{"compound": "Zn(0001) on NaCl(110) (rock salt structure)", "method": "ML-r2SCAN+rVV10 with HSE06 band edges", "electron Schottky barrier [eV]": 2.8}
{"compound": "Cu(001)/NaF(001)", "method": "ML-r2SCAN+rVV10 with HSE06 band edges", "electron Schottky barrier [eV]": 4.0}
{"compound": "Ga(010) on YTaO4(−111) (M′-fergusonite structure)", "method": "ML-r2SCAN+rVV10 with HSE06 band edges", "electron Schottky barrier [eV]": 1.6}
{"compound": "Ir(111)/Ta₂O₅(111)", "method": "ML-r2SCAN+rVV10 with HSE06 band edges", "electron Schottky barrier [eV]": 1.6}
{"compound": "La(001)/NaTaO₃(010)", "method": "ML-r2SCAN+rVV10 with HSE06 band edges", "electron Schottky barrier [eV]": 0.0}
{"compound": "In(101) on Sc2Si2O7(110) (thortveitite structure)", "method": "ML-r2SCAN+rVV10 with HSE06 band edges", "electron Schottky barrier [eV]": 1.6}
{"compound": "Pb(111)/Li-terminated LiAlO₂(101)", "method": "ML-r2SCAN+rVV10 with HSE06 band edges", "electron Schottky barrier [eV]": 2.8}
{"compound": "Rh(111)/MgTiO₃(101̄4)", "method": "ML-r2SCAN+rVV10 with HSE06 band edges", "electron Schottky barrier [eV]": 1.5}
{"compound": "Ga(010)/LaOBr(001)", "method": "ML-r2SCAN+rVV10 with HSE06 band edges", "electron Schottky barrier [eV]": 1.9}
{"compound": "Re(0001)/β-gallia-structured Ga₂O₃(100)", "method": "ML-r2SCAN+rVV10 with HSE06 band edges", "electron Schottky barrier [eV]": 0.5}
{"compound": "W(110)/YOF(0001)", "method": "ML-r2SCAN+rVV10 with HSE06 band edges", "electron Schottky barrier [eV]": 2.8}
{"compound": "Rh(111)/SrSnO₃(001)", "method": "ML-r2SCAN+rVV10 with HSE06 band edges", "electron Schottky barrier [eV]": 0.6}
{"compound": "Sc(0001) on NaF(001) (rock salt structure)", "method": "ML-r2SCAN+rVV10 with HSE06 band edges", "electron Schottky barrier [eV]": 1.5}
{"compound": "Ir(111)/CaO(001)", "method": "ML-r2SCAN+rVV10 with HSE06 band edges", "electron Schottky barrier [eV]": 3.3}
{"compound": "RuAl(110) on SiO2(101) (α-cristobalite structure)", "method": "ML-r2SCAN+rVV10 with HSE06 band edges", "electron Schottky barrier [eV]": 3.7}
{"compound": "TiAl(101) on Nb2O5(111) (B-type pentoxide structure)", "method": "ML-r2SCAN+rVV10 with HSE06 band edges", "electron Schottky barrier [eV]": 0.3}